Task: estimate the ML-r²SCAN result for Ni3Au2Zn4 (space group C2/m).
Answer: product of electrical resistivity ρ and carrier mean free path λ 11 ×10⁻¹⁶ Ω m²

Task: estimate the ML-r²SCAN result for Al2PdMgLa (space group Imm2).
Answer: product of electrical resistivity ρ and carrier mean free path λ 15 ×10⁻¹⁶ Ω m²

Task: estimate the ML-r²SCAN result for Mn10Ga3Ge3 (space group P-62m).
Answer: product of electrical resistivity ρ and carrier mean free path λ 21 ×10⁻¹⁶ Ω m²

Q: What does ML-r²SCAN give for ZnZrSc (space group C2/m)?
A: The product of electrical resistivity ρ and carrier mean free path λ is 20 ×10⁻¹⁶ Ω m².